Machine-learning estimates for known or invented materials

crystal, space group, method, absorption of a small sphere in water (700 to 1350 nm) [μm²/μm³]
Zr6Ru5Pt, Immm, ML-r2SCAN, 5.42
Ba2Cd3InSn4, P-4m2, ML-r2SCAN, 5.13
Ti₅Zn₂₈W₁₅ intermetallic, "Imm2, orthorhombic", ML-r2SCAN, 3.98
Sc₂Hf₅NbCo₂ intermetallic, "P4/mbm, tetragonal", ML-r2SCAN, 4.76
Zr₁₀C₉ (zirconium carbide), "C2/c, monoclinic", ML-r2SCAN, 6.38
CaTh2Mg5IrRuPt, Pmc21, ML-r2SCAN, 5.68
ZrAg₂Ga₃ intermetallic, "P6₃/mmc, hexagonal", ML-r2SCAN, 4.77
Th₆Ca₂₃Ge (thorium calcium germanide), "Fm3̄m, cubic", ML-r2SCAN, 5.60